1. a-Al2O3-HfO2-Ta2O5 (molar ratio 40:51.9:8.1): ML-r2SCAN with HSE06's shift (remark: a learned potential made the glass; this method failed a lab check) estimated Tauc band gap 5.18 eV
2. DySc7Se2S4 in P-1, triclinic, (001)-oriented surface: ML-r2SCAN+rVV10 surface energy 1.13 J/m^2
3. Ta65In26Mo9 metallic glass: ML-r2SCAN+rVV10 (remark: a learned potential made the glass) ρ 13.55 g cm⁻³
4. Fe59Co18Y17La6 metallic glass: ML-DFT-r2SCAN (remark: a learned potential made the glass; the modulus is about 15% above a fully relaxed glass's) elastic modulus 81 GPa
5. cubic dysprosium oxide, Zr at the Dy position: ML-r2SCAN with HSE06 band edges (remark: further charges may be stable; 4f levels left out) donor level (0/+) above Ev 4.76 eV
6. Sr (strontium) in Im-3m, cubic, dilute Cu dopant: ML-DFT-r2SCAN solution energy E_sol (elemental solute reference) 0.91 eV
7. Tl3Co(NO2)6 (thallium cobaltinitrite) in Fm-3, cubic: ML-r2SCAN+rVV10 (remark: without LO-TO splitting) ω_max(Γ) 1455 cm^-1
8. Cr2Ge3O9 in C2/c, monoclinic: ML-DFT-r2SCAN ε_inf 4.69
9. Cs3Pb2I4Cl3 in Imm2, orthorhombic, (132)-oriented surface: ML-r2SCAN+rVV10 ionization potential 5.66 eV
10. SnO2 (tin dioxide) in P42/mnm, tetragonal, interstitial Li: ML-r2SCAN with HSE06 band edges (remark: further charges may be stable) donor level (0/+) above Ev 2.80 eV
11. NiAl2O4 (nickel aluminate) in Imma, orthorhombic: ML-r2SCAN+U, with HSE06's ε∞ static relative permittivity 8.3
12. ZrNi2Si2/Si(110): ML-r2SCAN with HSE06 band edges (remark: this method failed a lab check) n-type barrier height 0.49 eV
13. WCo/SiO2 interface: ML-DFT-r2SCAN (remark: a learned potential made the glass; this method failed a lab check) effective work function 4.31 eV
14. a-Ta2O5-Al2O3-Nb2O5-SiO2 (molar ratio 47.2:30.2:11.3:11.3): ML-r2SCAN+rVV10 (remark: a learned potential made the glass) ρ 5.77 g cm⁻³
15. CaBa/HfSiO4 interface: ML-DFT-r2SCAN (remark: a learned potential made the glass) work of adhesion Wad for rigid separation 2.70 J/m^2
16. Ba3Ga(BO3)3 in R-3, rhombohedral, (10-11)-oriented surface, from the bulk band edges: ML-DFT-HSE06 ionization potential 6.82 eV
17. I41/amd HfSiO4(101) covered by I41md NbAs(001): ML-r2SCAN+rVV10 (remark: this method failed a lab check) work of interfacial separation 1.93 J/m^2
18. GaN channel with a Sc2O3 dielectric: ML-r2SCAN with hybrid band edges (remark: a learned potential made the glass; this method failed a lab check) CBO (Sc2O3 relative to GaN) 1.66 eV
19. NbLa2TaO8 in R3c: ML-DFT-r2SCAN elastic shear modulus 58 GPa
20. NaCa2Y2AsSe4 in C2/m, monoclinic, carriers: holes: ML-HSE06 with spin-orbit coupling where it matters, averaged at 300 K, over all directions direction-averaged hole mass from HSE06 0.56 m_e
21. Tc9In8Ge10 in I4mm, tetragonal: ML-DFT-r2SCAN estimated E_gap 0.00 eV
22. interface of In0.875Ga0.125As0.125P0.875 with In0.5625Ga0.4375As0.8125Sb0.1875, strained to InAs (110): ML-HSE06 + SOC (remark: this method failed a lab check) Ec(In0.5625Ga0.4375As0.8125Sb0.1875) - Ec(In0.875Ga0.125As0.125P0.875) -0.17 eV
23. CoFe2Pt7 in P2/m: ML-DFT-r2SCAN formation enthalpy -0.21 eV atom⁻¹
24. AgRh in Pm-3m, cubic, (211)-oriented surface: ML-DFT-r2SCAN work function 4.57 eV